Surrogate-model predictions

Crystal & Theory & Remark & Work of separation [J/m²] \\
\hline
trigonal Co2AlSi2(0001)/tetragonal NbP(101) & ML-predicted r2SCAN+rVV10 & - & 2.74 \\
P21/m HfTe3(001) on P6/mmm VB2(10-12) & ML-predicted r2SCAN+rVV10 & - & 1.78 \\
B2 SmRh(110)/tetragonal AlInAs2(100) [zincblende (110)] & ML-predicted r2SCAN+rVV10 & this method failed a lab check: work of separation & 1.97 \\
orthorhombic SrZnO2(001)/orthorhombic LaYO3(110) & ML-predicted r2SCAN+rVV10 & - & 1.47 \\
Fm-3m HoTe(100) on F-43m NbFeSb(100) & ML-predicted r2SCAN+rVV10 & this method failed a lab check: work of separation & 2.01 \\
tetragonal Nb3B2(100)/B1 NdSb(100) & ML-predicted r2SCAN+rVV10 & - & 2.3 \\
hexagonal AlN(11-20)/α-Li3N(10-10) & ML-predicted r2SCAN+rVV10 & - & 1.5 \\
hexagonal Sm(0001)/cubic Sc3InN(110) & ML-predicted r2SCAN+rVV10 & - & 1.9 \\
cubic PtSn2(111)/rhombohedral MoS2(0001) & ML-predicted r2SCAN+rVV10 & this method failed a lab check: work of separation & 0.42 \\
tetragonal CoPt(100)/tetragonal Sn(100) & ML-predicted r2SCAN+rVV10 & - & 3.26 \\
delafossite PtCoO2(0001)/hexagonal Na3As(0001) & ML-predicted r2SCAN+rVV10 & this method failed a lab check: work of separation & 2.75 \\
cubic SrPd2(100)/α-NdB3O6(10-1) & ML-predicted r2SCAN+rVV10 & this method failed a lab check: work of separation & 1.18 \\
tetragonal BaTiO3(100)/tetragonal Ga2AsP(100) [zincblende (110)] & ML-predicted r2SCAN+rVV10 & - & 0.72 \\
trigonal Co2AlSi2(0001)/D0a Cu3Al(100) & ML-predicted r2SCAN+rVV10 & - & 2.79 \\
orthorhombic Ag3Sn(100)/ζ-Fe2N-type V2C(010) & ML-predicted r2SCAN+rVV10 & - & 2.5 \\
hexagonal TiB2(0001)/cubic TiRu(100) & ML-predicted r2SCAN+rVV10 & - & 6.12 \\
cubic Cs2PbCl6(100)/orthorhombic CdP2(010) & ML-predicted r2SCAN+rVV10 & - & 0.37 \\
half-Heusler ThNiSn(110)/orthorhombic RuSb2(101) & ML-predicted r2SCAN+rVV10 & - & 2.23 \\
cubic NiAl(110)/ε-Cu15Si4(110) & ML-predicted r2SCAN+rVV10 & - & 2.9 \\
hexagonal TiB2(0001)/t-ZrO2(101) & ML-predicted r2SCAN+rVV10 & this method failed a lab check: work of separation & 2.71 \\
Be(0001) in contact with LaOBr(001) (matlockite structure) & ML-predicted r2SCAN+rVV10 & this method failed a lab check: a work of adhesion's change between two substrates & 0.19 \\
Mg(0001) in contact with Hf-terminated SrHfO3(010) (orthorhombic perovskite structure) & ML-predicted r2SCAN+rVV10 & this method failed a lab check: a work of adhesion's change between two substrates & 0.81 \\
hexagonal MoP(10-11)/β-Zr2N2S(0001) & ML-predicted r2SCAN+rVV10 & this method failed a lab check: work of separation & 2.46 \\
hexagonal ZrNi3(10-10)/tetragonal GeO2(101) & ML-predicted r2SCAN+rVV10 & this method failed a lab check: work of separation & 2.83 \\